Formula, Symmetry, System, Functional, Remark, Result
CuHgAlSe₃, No. 20, Hgᵢ center, ML-DFT-HSE06, further charges may be stable, (0/1-) level relative to the valence band maximum 1.42 eV
monolayer PtTe2 on In(101), -, -, ML-r2SCAN+rVV10 with HSE06 band edges, this method failed a lab check, φBn 0.60 eV
δ-Ni₂Si(001)/orthorhombic GeSe(100) Schottky contact, -, -, ML-r2SCAN+rVV10 with HSE06 band edges, this method failed a lab check, φBn 0.61 eV
BV₃O₉(100) surface, No. 15, -, ML-RPBE, -, C adsorption energy (RPBE) 4.00 eV
Im-3m K(100) on F-43m ZnTe(110), -, -, ML-r2SCAN+rVV10 with HSE06 band edges, this method failed a lab check, φBn 0.66 eV
amorphous Zr88Hf12 oxynitride with 41% N, -, -, ML-r2SCAN+rVV10, a learned potential made the glass, ΔE_form -2.80 eV per atom
chalcopyrite zinc tin antimonide(100) surface, -, -, ML-r2SCAN+rVV10, -, surface energy per unit area 0.69 J m⁻²
monolayer α-In₂Se₃ (tetrahedral In down) contacted by Nb(110), -, -, ML-r2SCAN+rVV10 with HSE06 band edges, this method failed a lab check, φBn 0.49 eV
AuRuO₃(100) surface, No. 62, -, ML-DFT-r2SCAN, -, r²SCAN adsorption energy of H -1.10 eV
La₃PON₄, No. 35, -, ML-DFT-r2SCAN, -, predicted band-gap energy 1.78 eV
"ZnₓCd₁₋ₓSe (x = 0.3125)/Al₀.₅₆₂₅Ga₀.₄₃₇₅As₀.₃₇₅Sb₀.₆₂₅ heterojunction, coherently strained to (001)-oriented Zn₀.₃₇₅Cd₀.₆₂₅Se", -, -, ML-HSE06 + SOC, this method failed a lab check, valence band step from the second layer to the first layer -1.15 eV
Mo₂B(101) covered by Ru(0001), -, -, ML-r2SCAN+rVV10, this method failed a lab check, work of separation 5.21 J m⁻²
Cr₃AlSi₂, No. 62, -, ML-DFT-r2SCAN, -, Drude plasma frequency 1.64 eV
Ca₁₂Se₂SN₆, No. 8, -, ML-DFT-r2SCAN, -, εs 17.0
MgCdGe2As4, I-4, interstitial Cu, "an ML model of the study of a defect (r2SCAN+rVV10, against HSE06's band edges)", further charges may be stable, "formation energy of the defect with the Fermi level at mid-gap, under growth conditions that favour it 1.10 eV"
Ti₃Mo₂Zn₃C₄, No. 164, -, ML-DFT-r2SCAN, -, predicted band-gap energy 0.00 eV
TlCu₂Te₃(112) surface, No. 9, -, ML-RPBE, -, H adsorption energy (RPBE) 0.03 eV
La₅Mg₁₀Ni₁₈Pd₂₇(0001) surface, No. 146, -, ML-DFT-r2SCAN, -, vacuum work function 3.80 eV
neodymium dititanate, No. 36, -, ML-DFT-r2SCAN, -, εs 52.7
2L-Li₂WS₄, -, -, ML-r2SCAN+rVV10, this method failed a lab check, work of separation 0.179 J m⁻²
"amorphous hafnium magnesium oxynitride (Mg/(Hf+Mg) = 0.11, N/(N+O) = 0.07)", -, -, ML-DFT-r2SCAN, a learned potential made the glass, zero-frequency dielectric constant 19.5
TaIr on H-terminated diamond(001), -, -, ML-DFT-r2SCAN, -, interface energy E_int 2.88 J m⁻²
amorphous Zn₀.₅₉W₀.₃₅Y₀.₀₆O₁.₇₃, -, -, ML-r2SCAN+rVV10, a learned potential made the glass, tensile modulus 60 GPa
SiGe with an a-Si₀.₈Sm₀.₂O₁.₉ overlayer, -, -, ML-r2SCAN with hybrid band edges, a learned potential made the glass; this method failed a lab check; 4f levels left out, "conduction band offset (CBO, the insulator relative to the semiconductor) 3.11 eV"